ML-r2SCAN+rVV10 with HSE06 band edges gives a Cd monovacancy in orthorhombic Zn4CdTe4Se [Imm2, No. 44] (in the growth that favours it most) (remark: further charges may be stable) an energy of defect formation with the Fermi level at the gap centre of 0.63 eV.